Task: estimate the ML-r2SCAN+rVV10 result for Ge20H24Br2N8Ru in I4, No. 79.
Answer: electron band mass 1.07 m_e

Q: What does ML-r2SCAN give for the (01-15) surface plane of Rh2TiYH12 in R-3m, No. 166?
A: The WF is 3.95 eV.

Q: What does ML-r2SCAN with HSE06 band edges give for the Pd3B/AlN (10-10) interface (remark: this method failed a lab check)?
A: The electron injection barrier is 2.82 eV.

Q: What does ML-r2SCAN+U give for the (10-1) surface plane of NiCuY2O5 in P2/c, No. 13?
A: The valence band maximum below the vacuum level is 5.09 eV.

Q: What does ML-r2SCAN give for amorphous Al48Hf39Zr13 oxide (remark: a learned potential made the glass)?
A: The static relative permittivity is 14.8.

Task: estimate the ML-r2SCAN result for Au21Ni32Sc3 in I4/mmm, No. 139.
Answer: E_form -0.05 eV/atom

Q: What does ML-r2SCAN+rVV10 with HSE06 band edges give for P-3m1 PtS2(0001) on R-3m Ba2PCl(01-12)?
A: The valence band offset ΔE_v (positive if lower in the substrate) is -0.45 eV.

Q: What does ML-r2SCAN+rVV10 give for Co2MnSn (110) (Fm-3m) on an Y2C (0001) (R-3m) substrate (remark: this method failed a lab check)?
A: The ideal work of separation (W_sep) is 2.90 J/m².

Task: estimate the ML-r2SCAN+rVV10 result for Ag2BaGeS4 (110) (I-42m) on a PtCoO2 (11-20) (R-3m) substrate (remark: this method failed a lab check).
Answer: ideal work of separation (W_sep) 1.38 J/m²

Q: What does ML-HSE06 + spin-orbit coupling give for the GaAs/Ge0.25Si0.75 heterojunction, coherently strained to (001)-oriented Si (remark: this method failed a lab check)?
A: The conduction band offset ΔE_c (positive if lower in the first layer) is -0.30 eV.

Task: estimate the ML-HSE06 + spin-orbit coupling result for the GaSb0.6875P0.3125/Ge0.15625Si0.84375 heterojunction, coherently strained to (001)-oriented Si (remark: this method failed a lab check).
Answer: conduction band offset ΔE_c (positive if lower in the first layer) -0.24 eV

Task: estimate the ML-HSE06 result for SiAlYOxNy glass (Si:Al:Y = 67:29:4, O:N = 93:7) (remark: a learned potential made the glass).
Answer: predicted band gap including tail states 5.18 eV